# Machine-learning estimates for known or invented materials

| formula | symmetry | system | theory | remark | result |
|---|---|---|---|---|---|
| SbGaTeCs | #9 | vanadium-for-antimony substitution | ML-DD-RSH-CAM | further charges may be stable | transition level above valence band (+1/0) 0.06 eV |
| ScGaO3 | R-3 | - | ML-r²SCAN+U | - | hole mass 2.75 m_e |
| Lu3Fe6Co4AsO19 | #191 | - | ML-r²SCAN+U | - | bulk modulus 183 GPa |
| MgBeTe2 | I-42d | (110) surface, from the bulk band edges | ML-r²SCAN+rVV10 | - | ionization potential 5.69 eV |
| Nb2Al3Rh3 | #221 | pair of Rh_Nb and Nb_Rh antisite defects, charge: 0 | ML-r2SCAN | - | energy to exchange two nearby atoms 1.22 eV |
| Rb3CeBi3S8 | #166 | - | ML-HSE06 | - | estimated band gap 2.14 eV |
| Ga(010)/orthorhombic perovskite-structured LaGaO3(010) | - | - | ML-r²SCAN+rVV10 | this method failed a lab check | work of separation 1.96 J/m² |
| CaLa2O2 | #139 | - | ML-r²SCAN+rVV10 | - | shear modulus 16.3 GPa |